Crystal & Symmetry & Functional & Result \\
\hline
Ba3MgBi8Pd2Pt6 & P-4m2 & ML-r²SCAN & orientation-averaged linear expansion coefficient α(300 K) 13.7 ppm/K \\
C₃MnTi₂ & No. 164 & ML-r2SCAN, quasi-harmonic to first order & r2SCAN-calculated average linear thermal expansivity at T = 300 K 6.6 ppm/K \\
ScRh$_3$H & Pm$\bar{3}$m & ML-r²SCAN & orientation-averaged linear expansion coefficient α(300 K) 9.2 ppm/K \\
La$_4$InGe & P2$_1$/m & ML-r²SCAN & orientation-averaged linear expansion coefficient α(300 K) 11.3 ppm/K \\
BaCu$_2$O$_4$ & I4$_1$/a & ML-r²SCAN & orientation-averaged linear expansion coefficient α(300 K) 8.3 ppm/K \\
NaCrO$_2$ & R$\bar{3}$m & ML-r²SCAN & orientation-averaged linear expansion coefficient α(300 K) 11.1 ppm/K \\
CuScSnS$_3$ & P2$_1$/m & ML-r2SCAN, quasi-harmonic to first order & r2SCAN-calculated average linear thermal expansivity at T = 300 K 15.9 ppm/K \\
Sr$_2$Ni$_2$Ag & Immm & ML-r²SCAN & orientation-averaged linear expansion coefficient α(300 K) 16.9 ppm/K \\
MgPTe$_3$ & C2/m & ML-r2SCAN+rVV10, quasi-harmonic to first order & r2SCAN-calculated average linear thermal expansivity at T = 300 K 14.2 ppm/K \\
Ti6Ge2N9 & R-3m & ML-r²SCAN & orientation-averaged linear expansion coefficient α(300 K) 9.2 ppm/K \\
Y$_5$C & R$\bar{3}$m & ML-r2SCAN, quasi-harmonic to first order & r2SCAN-calculated average linear thermal expansivity at T = 300 K 8.5 ppm/K \\
Ca2HfO4 & P4122 & ML-r2SCAN, quasi-harmonic to first order & r2SCAN-calculated average linear thermal expansivity at T = 300 K 7.1 ppm/K \\